Surrogate-model predictions

Ibam Ti6Ge5(010) on I-42m Ag2ZnSnS4(001)
functional: ML-estimated r²SCAN+rVV10
remark: this method failed a lab check: work of separation
interfacial work of separation: 1.43 J m-2

ZnF$_2$(100)–AgMg(110) interface
functional: ML-estimated r²SCAN+rVV10
remark: this method has passed no lab check, and failed one on pairs that react
interfacial work of separation: 1.13 J m-2

Ccce AuSn4(110) on P63/m Nb3Se4(10-10)
functional: ML-estimated r²SCAN+rVV10
interfacial work of separation: 1.16 J m-2

face-centered cubic Pd(111)/orthorhombic RuB$_2$(100)
functional: ML-estimated r²SCAN+rVV10
interfacial work of separation: 4.35 J m-2

fcc Cu(110)/orthorhombic MoO$_3$(100)
functional: ML-estimated r²SCAN+rVV10
remark: this method failed a lab check: work of separation
interfacial work of separation: 1.27 J m-2

CsCl-type ErMg(100)/cubic antiperovskite K$_3$OI(100)
functional: ML-estimated r²SCAN+rVV10
remark: this method failed a lab check: work of separation
interfacial work of separation: 1.53 J m-2

trigonal Co$_2$AlSi$_2$(01$\bar{1}$1)/tetragonal Cu$_2$ZnSnSe$_4$(100)
functional: ML-estimated r²SCAN+rVV10
remark: this method failed a lab check: work of separation
interfacial work of separation: 1.32 J m-2

MgCu2-type HfMo$_2$(111)/cubic VH$_2$(111)
functional: ML-estimated r²SCAN+rVV10
interfacial work of separation: 4.38 J m-2

I-4 Ni3P(100) on F-43m AlSb(100)
functional: ML-estimated r²SCAN+rVV10
remark: this method failed a lab check: work of separation
interfacial work of separation: 2.32 J m-2

pyrochlore Bi$_2$Ru$_2$O$_7$(110)/cubic Laves phase LuIr$_2$(110)
functional: ML-estimated r²SCAN+rVV10
interfacial work of separation: 3.51 J m-2

cubic ScAl$_3$(110)/tetragonal CuInS$_2$(101)
functional: ML-estimated r²SCAN+rVV10
remark: this method failed a lab check: work of separation
interfacial work of separation: 1.7 J m-2

CaCu5-type YCo$_5$(11$\bar{2}$1)/body-centered cubic W(100)
functional: ML-estimated r²SCAN+rVV10
interfacial work of separation: 4.92 J m-2

tetragonal VNi$_3$(112)/cubic TiIr$_3$(110)
functional: ML-estimated r²SCAN+rVV10
interfacial work of separation: 5.04 J m-2

orthorhombic AuSn$_4$(010)/cubic RuAl(100)
functional: ML-estimated r²SCAN+rVV10
interfacial work of separation: 4.12 J m-2

P312 SrGeTeO6(0001) on Fm-3m CaF2(111)
functional: ML-estimated r²SCAN+rVV10
interfacial work of separation: 0.32 J m-2

orthorhombic HfSi$_2$(010)/tetragonal ZnSiAs$_2$(100)
functional: ML-estimated r²SCAN+rVV10
remark: this method failed a lab check: work of separation
interfacial work of separation: 1.75 J m-2